# Approximate values from a learned model for possibly hypothetical materials (not simulated directly)

When the (001) surface of ScSeBr (Pmmn) is calculated with ML-r²SCAN, the ionization energy is 6.52 eV. When the (001) surface of NbTe2I2 (C2/m) is calculated with ML-r²SCAN+rVV10, the ionization energy is 5.08 eV. When the (001) surface of Nd2Te4O11 (C2/c) is calculated with ML-r²SCAN (remark: 4f levels left out), the ionization energy is 5.80 eV. We ran ML-r²SCAN on a (011)-oriented YCuO2 surface (No. 2) and found that its ionization energy is 4.62 eV. We ran ML-r²SCAN+rVV10 on the (0001) surface of MgZn3Sb8Si2Br16 (P-3m1) and found that its ionization energy is 5.39 eV. When the (010) surface of ZnBeSnSiN4 (Pc) is calculated with ML-r²SCAN, the ionization energy is 5.46 eV. When a (100)-oriented Ca2HfO4 surface (No. 12) is calculated with ML-r²SCAN, the ionization energy is 4.81 eV. When a (10-1)-oriented BaCrHfO6 surface (No. 4) is calculated with ML-r²SCAN, the ionization energy is 6.74 eV. When a (100)-oriented Bi(TeO3)I surface (No. 62) is calculated with ML-r²SCAN+rVV10, the ionization energy is 6.51 eV. We ran ML-r²SCAN+U on a (001)-oriented Rb2MnF5 surface (No. 123) and found that its ionization energy is 4.78 eV. We ran ML-r²SCAN+rVV10 on a (11-20)-oriented Cs2Y4UTe2S7 surface (No. 167) and found that its ionization energy is 3.94 eV. When a (10-1)-oriented Na2TiO3 surface (No. 12) is calculated with ML-r²SCAN, the ionization energy is 5.27 eV. We ran ML-r²SCAN+rVV10 on a (101)-oriented LiNa2SbP surface (No. 4) and found that its ionization energy is 2.89 eV. When the (31-1) surface of Sr2Ge3O8 (C2/m) is calculated with ML-r²SCAN, the ionization energy is 6.39 eV. We ran ML-r²SCAN on a (110)-oriented CdSnN2 surface (No. 33) and found that its ionization energy is 5.17 eV. When a (01-11)-oriented Rb2SrPb2MoO9 surface (No. 164) is calculated with ML-r²SCAN, the ionization energy is 5.26 eV.